Machine-learning estimates, not calculations

1. zircon, ZrSiO4, Pd atom at an interstitial site [0]: ML-predicted r2SCAN long-range migration barrier 0.12 eV
2. Al2O3 (C2/m), Ag interstitial in charge state +2, θ-phase: estimated HSE06 long-range migration barrier 0.38 eV